To the reader: each result here is what a machine-learned model estimates the named functional would give, not a calculation or measurement. Some random noise has been added.

With ML-HSE06, the pair stabilization energy (energy saved by combining two neutral defects into a neutral complex) for a defect pair in CdTe (F-43m) with substitutional Y on the Cd site next to a single Te vacancy is about 0.56 eV.
With ML-r2SCAN, the bulk-to-interface segregation energy for interstitial Fe at an interface site in the TaGe2/Si(001) stack (remark: an idealized interface) is about -2.2 eV.
At the ML-HSE06 level, the binding energy of the added interstitial for the defect in silicon made by adding a single O interstitial to a vacancy whose nearest neighbours include two Te (remark: all defects neutral) is 2.9 eV.
Based on ML-r2SCAN+rVV10, the relaxed separation energy per unit area for an interface holding 11.2 atoms of B per square nanometre between Os(0001) and GeO2(110) (rutile structure) (remark: this method failed a lab check: a work of adhesion's change between two substrates) is estimated at about 2.5 J/m2.
For Ag(001) on VC(001) (rock salt structure) with S at a dose of 2.6e14 cm^-2 between them (remark: not checked against measurements), the relaxed work of separation (cost per unit area of detaching the film, with the impurity on the more favourable face) at the ML-r2SCAN level of theory is 0.3 J/m².
For Nb substituting for Al and one Fe atom in an interstitial position side by side in α-Al2O3, the binding energy (cost of moving the two defects far apart, all species neutral) expected from ML-HSE06 is 0.9 eV.
[ML-HSE06] The interstitial trapping energy (energy before capture minus energy after, neutral charge states throughout) for the Al interstitial attached to a vacant site bordered by two As in substitutional positions in silicon is about 5.16 eV.
This section concerns the dopant-decorated vacancy Sn2As2V in Ge (Fd-3m) (remark: all defects neutral), whose cumulative binding energy in ML-HSE06 is 3.98 eV.
The interface segregation energy (lowest-energy interface site minus semiconductor bulk site) for the Zn-on-Si substitution at the interface of NbGe2 on Si(111) (remark: an idealized interface), according to ML-r2SCAN, is -1.55 eV.
The ML-r2SCAN prediction for the minimum segregation energy (interface minus semiconductor interior, at the most favourable site) of O at an interstitial site at the boundary between Si(001) and a film of LaC2 (remark: an idealized interface) is -1.65 eV.
Going by ML-r2SCAN, the best-site segregation energy for one In atom in place of a host Si atom at the interface of Si3Ge(001) with an overlayer of amorphous Y2Zr2O7 (remark: an idealized interface; a learned potential made the glass) should be -0.40 eV.
With the ML-HSE06 functional, the defect-defect binding energy for an adsorbed Li atom next to the B adatom in monolayer MoS2 (remark: all defects neutral) works out to about 1.5 eV.
As for one vanadium atom in place of a host C atom with the Ni interstitial as its nearest neighbour in C, the binding energy (separated minus paired, all defects neutral) with ML-HSE06 comes out at 3.0 eV.
Result for W(110) in contact with SrO-ended cubic perovskite-type SrTiO3(001) across an interface containing 6.6e14 C atoms per square centimetre (remark: this method failed a lab check: a work of adhesion's change between two substrates), ML-r2SCAN+rVV10 level, impurity-modified work of separation: 1.0 J/m2.
